Neural-network predictions for known or invented materials.

[ML-r2SCAN with hybrid band edges] amorphous Hf0.8La0.2O1.38N0.35 on InGaAs2 (remark: a learned potential made the glass; this method failed a lab check): electron barrier height = 2.44 eV
[ML-r2SCAN with hybrid band edges] amorphous Sn0.7Ta0.3O2.15 on SiGe3 (remark: a learned potential made the glass; this method failed a lab check): electron barrier height = -0.06 eV
[ML-r2SCAN with hybrid band edges] amorphous neodymium oxide/In2AsP (remark: a learned potential made the glass; this method failed a lab check; 4f levels left out): electron barrier height = 2.58 eV
[ML-r2SCAN with hybrid band edges] amorphous Ti0.6Ge0.4O2/In2AsP (remark: a learned potential made the glass; this method failed a lab check): electron barrier height = 2.09 eV
[ML-r2SCAN with hybrid band edges] amorphous niobium pentoxide/silicon (remark: a learned potential made the glass; this method failed a lab check): electron barrier height = 0.17 eV
[ML-r2SCAN with hybrid band edges] amorphous Ba0.7Zr0.3O1.3/ML molybdenum disulfide (remark: a learned potential made the glass; this method failed a lab check): electron barrier height = 3.33 eV
[ML-r2SCAN with hybrid band edges] amorphous La0.6Be0.4O1.3/silicon (remark: a learned potential made the glass; this method failed a lab check): electron barrier height = 2.09 eV
[ML-r2SCAN with hybrid band edges] amorphous B2Ge2O7/gallium nitride (remark: a learned potential made the glass; this method failed a lab check): electron barrier height = 2.39 eV
[ML-r2SCAN with hybrid band edges] amorphous Ga2Si2O7/ML molybdenum diselenide (remark: a learned potential made the glass; this method failed a lab check): electron barrier height = 0.78 eV
[ML-r2SCAN with hybrid band edges] amorphous Ga0.7Al0.3O0.91N0.39/SiGe (remark: a learned potential made the glass; this method failed a lab check): electron barrier height = 0.13 eV
[ML-r2SCAN with hybrid band edges] amorphous Be0.9Hf0.1O1.1 on Ge (remark: a learned potential made the glass; this method failed a lab check): electron barrier height = 3.78 eV
[ML-r2SCAN with hybrid band edges] amorphous GeO1.22N0.52/gallium nitride (remark: a learned potential made the glass; this method failed a lab check): electron barrier height = 0.66 eV
[ML-r2SCAN with hybrid band edges] amorphous Ti0.8Hf0.2O2 on InP (remark: a learned potential made the glass; this method failed a lab check): electron barrier height = 1.36 eV
[ML-r2SCAN with hybrid band edges] amorphous Al0.5P0.5O1.45N0.36 on Si (remark: a learned potential made the glass; this method failed a lab check): electron barrier height = 2.58 eV
[ML-r2SCAN with hybrid band edges] amorphous Ta0.9Sr0.1O2.35/4H-SiC (remark: a learned potential made the glass; this method failed a lab check): electron barrier height = 0.34 eV
[ML-r2SCAN with hybrid band edges] amorphous Nb0.7Si0.3O2.35 on Si (remark: a learned potential made the glass; this method failed a lab check): electron barrier height = 0.36 eV
[ML-r2SCAN with hybrid band edges] amorphous Si0.6Ba0.4O1.6/gallium nitride (remark: a learned potential made the glass; this method failed a lab check): electron barrier height = 2.63 eV
[ML-r2SCAN with hybrid band edges] amorphous Be0.6Ba0.4O0.73N0.18/ML molybdenum disulfide (remark: a learned potential made the glass; this method failed a lab check): electron barrier height = 2.87 eV
[ML-r2SCAN with hybrid band edges] amorphous Sc0.8P0.2O1.7/4H-SiC (remark: a learned potential made the glass; this method failed a lab check): electron barrier height = 1.41 eV
[ML-r2SCAN with hybrid band edges] amorphous La0.8Sc0.2O1 on Ge (remark: a learned potential made the glass; this method failed a lab check): electron barrier height = 2.37 eV
[ML-r2SCAN with hybrid band edges] amorphous La2O3 on GaN (remark: a learned potential made the glass; this method failed a lab check): electron barrier height = 1.66 eV
[ML-r2SCAN with hybrid band edges] amorphous In0.5Si0.5O0.7N0.7/gallium nitride (remark: a learned potential made the glass; this method failed a lab check): electron barrier height = -0.18 eV
[ML-r2SCAN with hybrid band edges] amorphous Hf0.9B0.1O1.95/silicon (remark: a learned potential made the glass; this method failed a lab check): electron barrier height = 1.59 eV
[ML-r2SCAN with hybrid band edges] amorphous Si0.6Zn0.4O1.6/ML tungsten disulfide (remark: a learned potential made the glass; this method failed a lab check): electron barrier height = 1.48 eV
[ML-r2SCAN with hybrid band edges] amorphous Sn0.9Hf0.1S1.22N0.52/gallium nitride (remark: a learned potential made the glass; this method failed a lab check): electron barrier height = 0.30 eV
[ML-r2SCAN with hybrid band edges] amorphous Al0.9Y0.1O1.5/gallium nitride (remark: a learned potential made the glass; this method failed a lab check): electron barrier height = 2.41 eV
[ML-r2SCAN with hybrid band edges] amorphous Sn0.9Hf0.1O1.22N0.52/gallium nitride (remark: a learned potential made the glass; this method failed a lab check): electron barrier height = -0.66 eV
[ML-r2SCAN with hybrid band edges] amorphous Tb0.5Si0.5O1.07N0.46/InGaSb2 (remark: a learned potential made the glass; this method failed a lab check; 4f levels left out): electron barrier height = 3.08 eV
[ML-r2SCAN with hybrid band edges] amorphous Pr0.7Be0.3O1.35/Si3Ge (remark: a learned potential made the glass; this method failed a lab check; 4f levels left out): electron barrier height = 2.20 eV
[ML-r2SCAN with hybrid band edges] amorphous Lu0.7B0.3O1.5/4H-SiC (remark: a learned potential made the glass; this method failed a lab check): electron barrier height = 0.80 eV
[ML-r2SCAN with hybrid band edges] amorphous Ca0.9Zr0.1O1.1 on GaN (remark: a learned potential made the glass; this method failed a lab check): electron barrier height = 1.17 eV
[ML-r2SCAN with hybrid band edges] amorphous germanium dioxide/Ga2AsSb (remark: a learned potential made the glass; this method failed a lab check): electron barrier height = 1.26 eV